Estimated by a model fitted to DFT

At the ML-predicted r2SCAN+rVV10 level, VB2(10-11)/AlB2-type YSi2(11-20) shows a work of separation W_sep of 2.2 J/m2.
According to ML-predicted r2SCAN+rVV10, TmTl(100)/ZrS(001) has a work of separation W_sep of 2.1 J/m2.
According to ML-predicted r2SCAN+rVV10, CaSO4(100)/Ga2Se3(010) has a work of separation W_sep of 0.3 J/m2.
At the ML-predicted r2SCAN+rVV10 level, ZrTe(10-10)/TlF(100) (remark: this method failed a lab check: work of separation) shows a work of separation W_sep of 0.3 J/m2.
According to ML-predicted r2SCAN+rVV10, Pnma Ru2Si(010) on Pnma LaCrO3(001) (remark: this method failed a lab check: work of separation) has a work of separation W_sep of 2.2 J/m2.
At the ML-predicted r2SCAN+rVV10 level, ZrC(100)/ScTaO4(110) (remark: this method failed a lab check: work of separation) shows a work of separation W_sep of 1.4 J/m2.
According to ML-predicted r2SCAN+rVV10, TiTc(100)/tetragonal HfO2(001) (remark: this method failed a lab check: work of separation) has a work of separation W_sep of 2 J/m2.
At the ML-predicted r2SCAN+rVV10 level, MoP(10-11)/LaRu2(111) shows a work of separation W_sep of 2.8 J/m2.
At the ML-predicted r2SCAN+rVV10 level, ZrTe3(001)/CaSe(100) (remark: this method failed a lab check: work of separation) shows a work of separation W_sep of 0.3 J/m2.
According to ML-predicted r2SCAN+rVV10, YbIn(100)/Bi2SiO5(100) (remark: this method failed a lab check: work of separation) has a work of separation W_sep of 2.7 J/m2.
At the ML-predicted r2SCAN+rVV10 level, Ni(111) on Ti5Si3(10−10) (Mn5Si3 structure) (remark: this method has passed no lab check, and failed one on pairs that react) shows a work of separation W_sep of 4.6 J/m2.
At the ML-predicted r2SCAN+rVV10 level, KBiS2(10-14)/YSF(10-10) shows a work of separation W_sep of 0.4 J/m2.
According to ML-predicted r2SCAN+rVV10, P21/m MoTe2(001) on Fm-3m DyH2(110) has a work of separation W_sep of 1 J/m2.
According to ML-predicted r2SCAN+rVV10, the Pb(001)/YB-terminated YB2(11−21) interface (remark: this method has passed no lab check, and failed one on pairs that react) has a work of separation W_sep of 1.3 J/m2.
According to ML-predicted r2SCAN+rVV10, PrB6(111)/InF3(01-12) (remark: this method failed a lab check: work of separation) has a work of separation W_sep of 0.9 J/m2.
According to ML-predicted r2SCAN+rVV10, Im-3m Nb(100) on Fm-3m ScSb(100) has a work of separation W_sep of 2.3 J/m2.
According to ML-predicted r2SCAN+rVV10, Pm-3m BaMoO3(100) on Fm-3m KF(100) (remark: this method failed a lab check: work of separation) has a work of separation W_sep of 1 J/m2.
According to ML-predicted r2SCAN+rVV10, Ca3PN(100)/MgF2(100) has a work of separation W_sep of 0.9 J/m2.
According to ML-predicted r2SCAN+rVV10, Pm-3m CoAl(110) on Fm-3m Ni(100) has a work of separation W_sep of 4.5 J/m2.
At the ML-predicted r2SCAN+rVV10 level, Pd3S(110)/LaCuO3(10-14) shows a work of separation W_sep of 1.6 J/m2.
According to ML-predicted r2SCAN+rVV10, Y5Ge3(0001)/Tc(0001) has a work of separation W_sep of 3.1 J/m2.
According to ML-predicted r2SCAN+rVV10, Hf2Ge(112)/rhombohedral InSe(0001) (remark: this method failed a lab check: work of separation) has a work of separation W_sep of 1.7 J/m2.
According to ML-predicted r2SCAN+rVV10, P-6m2 WC(10-10) on I4/mcm Ni2B(110) has a work of separation W_sep of 5.1 J/m2.
At the ML-predicted r2SCAN+rVV10 level, MgGeO3(11-1)/Ca2GeO4(100) shows a work of separation W_sep of 1.2 J/m2.
According to ML-predicted r2SCAN+rVV10, HfN(100)/Ag2BaSnS4(001) (remark: this method failed a lab check: work of separation) has a work of separation W_sep of 1.6 J/m2.
According to ML-predicted r2SCAN+rVV10, Fm-3m LaH2(111) on P63/mmc RhTe(10-11) has a work of separation W_sep of 2.1 J/m2.
At the ML-predicted r2SCAN+rVV10 level, LaRh2(100)/ZnO(11-20) (remark: this method failed a lab check: work of separation) shows a work of separation W_sep of 2.1 J/m2.
According to ML-predicted r2SCAN+rVV10, MnPd(101)/NiAs(10-11) has a work of separation W_sep of 2.8 J/m2.
At the ML-predicted r2SCAN+rVV10 level, the Ti(0001)/Na2O(110) interface (remark: this method failed a lab check: a work of adhesion's change between two substrates) shows a work of separation W_sep of 2 J/m2.
At the ML-predicted r2SCAN+rVV10 level, Pnma BaI2(101) on C2/c Ta2O5(100) shows a work of separation W_sep of 0.5 J/m2.
According to ML-predicted r2SCAN+rVV10, Pnma Ru2Si(001) on I41md TaAs(101) has a work of separation W_sep of 3.9 J/m2.
At the ML-predicted r2SCAN+rVV10 level, MnS(100)/Cs2SnCl6(100) shows a work of separation W_sep of 0.2 J/m2.